Estimated by a model fitted to DFT

surrogate HSE06 predicts that the In-on-Hf substitution and Li on the Hf sublattice side by side in monoclinic HfO2 has a reaction energy gain for In_Hf(0) + Li_Hf(+1) → In_Hf–Li_Hf(+1) of 0.82 eV.

ML-estimated HSE06 predicts that a nearest-neighbor pair of Si at a Zn site and P substituting for O in B4 ZnO has a binding energy (positive if they attract) (P_O(0) + Si_Zn(+2) → P_O–Si_Zn(+2)) of 0.24 eV.

ML-estimated HSE06 gives a complex of an interstitial Li atom and a single Mg atom replacing Si at nearest-neighbour separation in 4H-SiC a fixed-charge binding energy (q = -1) of 1.63 eV.

estimated HSE06 predicts that Cl on As's site next to Sr on Al's site in zinc-blende AlAs [F-43m] has a binding energy of the -1 complex of 0.97 eV.

ML-HSE06 gives the Cr_i defect as a nearest neighbour of a single Si interstitial in silicon a binding energy of the neutral pair of 2.28 eV.

surrogate HSE06 predicts that the first-neighbour pair formed by one Li atom in place of a host Si atom and Ca on the Si sublattice in α-quartz SiO2 has a complex binding energy for total charge 0 of 4.09 eV.

ML-estimated HSE06 predicts that a complex of a Sn atom occupying a Ga site and an extra, interstitial Fe atom in InGaZnO4 [P2/m] (an ordered alloy) has a binding energy (positive if they attract) (Fermi level at the conduction band's bottom) of 0.1 eV.

ML-HSE06 gives Sc replacing an Al atom paired with a C_i interstitial in sapphire (Al2O3) a pair binding energy at total charge +2 of 0.53 eV.